# A fitted model's guesses for possibly hypothetical materials

At the ML-r2SCAN level, amorphous Se oxynitride with 5% N (remark: a learned potential made the glass) shows a formation energy of -1.4 eV atom⁻¹.

According to ML-HSE06, a substitutional F impurity at the S site in ordered GeS0.25Se0.75 (#160) (remark: further charges may be stable) has a (+/0) charge transition level above the VBM of 0.4 eV.

At the ML-r2SCAN level, an Ag3Os electrode on amorphous ZrO2 (remark: a learned potential made the glass; this method failed a lab check) shows an eWF of 4.1 eV.

According to ML-HSE06, a Rb antisite on the Pd site in PdRbSbSe3 (#19) (remark: further charges may be stable) has a (0/−) charge transition level above the VBM of 0.7 eV.